Estimates for ideal, clean interfaces

ML-r²SCAN+rVV10 predicts that ZrB12(100) [Fm-3m] covered by TiSe(10-10) [P6_3/mmc] has a work of separation W_sep of 1.8 J/m².

ML-r²SCAN+rVV10 gives InF3(01-12) [R-3c] covered by Fe3O4(111) [Fd-3m] (remark: this method failed a lab check: work of separation) a work of separation W_sep of 1.3 J/m².

ML-r²SCAN+rVV10 predicts that Zr2InN(0001) [P6_3/mmc] covered by Pt(110) [Fm-3m] has a work of separation W_sep of 6.1 J/m².

ML-r²SCAN+rVV10 gives CuGaSe2(101) [I-42d] covered by W(110) [Im-3m] (remark: this method failed a lab check: work of separation) a work of separation W_sep of 2.4 J/m².

ML-r²SCAN+rVV10 gives Pt2Si(101) [I4/mmm] covered by Co(100) [Fm-3m] a work of separation W_sep of 3.2 J/m².

ML-r²SCAN+rVV10 gives RbAu(110) [Pm-3m] covered by TiAl(001) [P4/mmm] (remark: this method failed a lab check: work of separation) a work of separation W_sep of 1.7 J/m².

ML-r²SCAN+rVV10 gives Sb2Te(0001) [P-3m1] covered by Bi2Ir2O7(100) [Fd-3m] a work of separation W_sep of 0.5 J/m².

ML-r²SCAN+rVV10 gives HfMo2(111) [Fd-3m] covered by Yb(110) [Fm-3m] a work of separation W_sep of 2.5 J/m².

ML-r²SCAN+rVV10 gives Pm-3n W(100) on Pbca HfO2(010) (remark: this method failed a lab check: work of separation) a work of separation W_sep of 2.9 J/m².

ML-r²SCAN+rVV10 gives La(111) in contact with rutile-type TiO2(100) (remark: this method failed a lab check: a work of adhesion's change between two substrates) a work of separation W_sep of 2.1 J/m².

ML-r²SCAN+rVV10 predicts that LuIr2(111) [Fd-3m] covered by PtIn2(111) [Fm-3m] has a work of separation W_sep of 2.5 J/m².

ML-r²SCAN+rVV10 gives Hf(0001) in contact with Ti-terminated Ti2AlN(0001) (remark: this method has passed no lab check, and failed one on pairs that react) a work of separation W_sep of 4.4 J/m².

ML-r²SCAN+rVV10 gives HoAuSn(110) [F-43m] covered by LaRh(001) [Cmcm] (remark: this method failed a lab check: work of separation) a work of separation W_sep of 2.3 J/m².

ML-r²SCAN+rVV10 gives ZrH2(101) [I4/mmm] covered by Cr5B3(001) [I4/mcm] a work of separation W_sep of 3.8 J/m².

ML-r²SCAN+rVV10 gives PdCoO2(01-15) [R-3m] covered by IrSi(011) [Pnma] a work of separation W_sep of 2.9 J/m².

ML-r²SCAN+rVV10 gives SrMoO4(112) [I4_1/a] covered by Ti5Te4(110) [I4/m] (remark: this method failed a lab check: work of separation) a work of separation W_sep of 0.6 J/m².